Estimated by a model fitted to DFT

According to ML-predicted HSE06, a complex of palladium replacing a silicon atom and a Cl_i interstitial in diamond cubic Si has a fixed-charge binding energy (q = +1) of 0.98 eV.
According to surrogate HSE06, Mn on the In sublattice in the first coordination shell of a single Be atom replacing Ga in InGaZnO4 (P2/m) (an ordered alloy) (remark: shallow levels aren't counted) has a ε(+2/+1) above the valence band maximum of 0.05 eV.
According to ML-HSE06, the 1NN complex of one Nb atom in place of a host Hf atom with the Ni_i defect in monoclinic HfO2 (remark: shallow levels aren't counted) has a +3/+2 charge-state transition energy above the VBM of 2.04 eV.
According to surrogate HSE06, Mo on Si's site next to interstitial K in orthorhombic Si2N2O (remark: shallow levels aren't counted) has an energy of the 0/-1 transition above the valence band top of 5.01 eV.
At the estimated HSE06 level, aluminum at a zinc site paired with carbon replacing a selenium atom in zinc-blende ZnSe (F-43m) shows a binding energy with the Fermi level at the conduction band's bottom of 1.32 eV.
According to ML-estimated HSE06, a H_i interstitial beside a B atom occupying a Ti site in rutile TiO2 (remark: shallow levels aren't counted) has a thermodynamic +1/0 level above the valence band of 0.45 eV.
At the ML-r2SCAN level, B on interstitial sites in ZrN (Fm-3m) (rock-salt) shows a migration barrier of 1.97 eV.
At the estimated HSE06 level, Cd on Ga's site next to Sr on Ga's site in zinc-blende GaP (F-43m) shows a complex binding energy, Cd_Ga(-1) + Sr_Ga(+1) → Cd_Ga–Sr_Ga(0) of 0.45 eV.
At the ML-predicted HSE06 level, the 1NN complex of Mg substituting for In with a single Li atom replacing In in CuAu-I ordered InGaAs2 (an ordered alloy) (remark: shallow levels aren't counted) shows a 0/-1 ionization level above the VBM of 0.05 eV.
At the ML-estimated HSE06 level, Pd on interstitial sites with charge 0 in CdTe (F-43m) (zinc-blende) shows a diffusion barrier of 0.48 eV.
According to surrogate HSE06, a nearest-neighbor pair of a vacant Ga site and a vacancy on the Ga site in wurtzite GaN has a binding energy of the +1 complex of 1 eV.
At the surrogate HSE06 level, gallium in place of one tungsten atom next to tungsten at a selenium site in bulk 2H-WSe2 shows a binding energy for Ga_W(-1) + W_Se(0) → Ga_W–W_Se(-1) of 0.21 eV.
At the ML-predicted HSE06 level, boron in place of one silicon atom next to palladium at a germanium site in SiGe, ordered as zinc blende (the real alloy is random) (remark: shallow levels aren't counted) shows a transition level above valence band (0/-1) of 0.45 eV.
According to ML-predicted HSE06, a nearest-neighbor pair of a Co interstitial and O at a Zn site in zincite (ZnO) (remark: shallow levels aren't counted) has a E(+3/+2) − E_VBM of 0.36 eV.
According to surrogate HSE06, Sb substituting for Si paired with a Te atom occupying a C site in 3C-SiC has a binding energy at E_F = mid-gap of -1.54 eV.
At the ML-predicted HSE06 level, interstitial H adjacent to the W_Zr substitutional defect in m-ZrO2 (remark: shallow levels aren't counted) shows a transition level above valence band (+2/+1) of 3.25 eV.
According to surrogate HSE06, the Mn_i-O_i complex in zinc-blende GaAs has a binding energy (attraction positive) for Mn_i(0) + O_i(0) → Mn_i–O_i(0) of 0.35 eV.
According to ML-estimated HSE06, a Mn_Zr substitution next to a V_O vacancy in HfZrO4 (Pc) (an ordered alloy) has a binding energy of the -2 complex of 0.75 eV.
According to ML-predicted HSE06, substitutional Al on the W sublattice next to P substituting for W in 2H-WS2 (P63/mmc) has a binding energy (positive if they attract) (Fermi level at mid-gap) of -0.3 eV.
At the ML-predicted HSE06 level, a nearest-neighbor pair of a missing Hf atom and C at a Hf site in HfSiO4 (I41/amd) (remark: shallow levels aren't counted) shows a +2/+1 thermodynamic level (from VBM) of 0.5 eV.
According to surrogate HSE06, a nearest-neighbor pair of a Ga_i interstitial and a Cr atom at an interstitial site in beta-Ga2O3 has a complex binding energy, Cr_i(+1) + Ga_i(+2) → Cr_i–Ga_i(+3) of 0.42 eV.
At the surrogate HSE06 level, a complex of an extra, interstitial Be atom and a N_i interstitial in θ-Al2O3 (remark: shallow levels aren't counted) shows a thermodynamic +1/-1 level above the valence band of 5.73 eV.
According to estimated HSE06, a pair made of Be incorporated on the B sublattice and a vanadium interstitial defect in h-BN (P6_3/mmc, no. 194) has a pair binding energy for EF at the CBM (positive means attraction) of 0.36 eV.
At the estimated HSE06 level, Lu substituting for In next to substitutional P on the In sublattice in ZB InP (remark: shallow levels aren't counted) shows a thermodynamic +1/0 level above the valence band of 1.01 eV.
According to estimated HSE06, C on Y's site next to Zr on Y's site in C-type Y2O3 (remark: shallow levels aren't counted) has a ε(0/-2) measured down from the conduction band edge of 1.25 eV.
According to estimated HSE06, the 1NN complex of Pd substituting for Ge with interstitial K in diamond-cubic Ge (Fd-3m) (remark: shallow levels aren't counted) has a 0/-1 transition level relative to the CBM (downward) of 0.34 eV.
At the estimated HSE06 level, the Ti-on-Mo substitution adjacent to interstitial Cl in 2H-MoS2 (P63/mmc) shows a defect-pair binding energy for Ti_Mo(-1) + Cl_i(+1) → Ti_Mo–Cl_i(0) of 1.15 eV.
According to estimated HSE06, the S_O-F_i pair in alpha-quartz SiO2 (P3221) has a defect-pair binding energy for S_O(+1) + F_i(0) → S_O–F_i(+1) of 3.21 eV.
At the ML-predicted HSE06 level, Li on Sn's site next to Ta on Sn's site in rutile SnO2 (P42/mnm) shows a binding energy (positive if they attract) (Fermi level at mid-gap) of 1.65 eV.
At the surrogate HSE06 level, interstitial germanium diffusion in SrTiO3 (I4/mcm) (tetragonal, charge +2) shows a rate-limiting migration barrier of 1.44 eV.
According to surrogate HSE06, a Sb atom occupying a C site beside a Ga atom occupying a C site in C (Fd-3m) (remark: shallow levels aren't counted) has a ε(+2/+1) − E_V of 1.31 eV.